Estimates, from a fitted model

For each compound: ML-estimated Young modulus [GPa]; ML-estimated Debye θ [K]
Mo0.8Nb0.2C | 515 748
germanium dichloride | 23 184
TiSiS4 | 52 313
ZrCoN | 340 545
Fe0.18Pd0.82 (P4/mmm, no. 123) | 170 300
P2.2Ti5.8O0.02 | 200 437
Sm2AgAl2O7 | 220 492
B3MoO7 | 80 461
ZrCd2P4O14 | 100 442
HfNbTaTiMoC5 | 480 640
Cr2.3Co0.7Al | 250 566
PSi6 | 150 581
GeTe4Si3 | 41 201
manganese monofluoride | 80 371
PmTe | 59 182
Nd0.2La0.8B6 | 290 722
Ga3Ge | 78 278
Si5.6B2.4Cu5 | 170 459
TmCuTe2BrO6 | 64 248
MnGaCu2 | 110 300
V4Ge5 | 230 474
B2Mn2Nb (Cmmm) | 390 671
Tm0.95Eu0.05 | 62 181
Al3SnC | 150 447